Neural-network predictions for real and hypothetical materials (not calculations):

Rb2SnHgF6 in Pc; ML-DFT-r2SCAN; electron effective mass m* 1.00 m₀
(O2)Sb(Cl2)F6 in P-1; ML-r²SCAN+rVV10; electron effective mass m* 18.0 m₀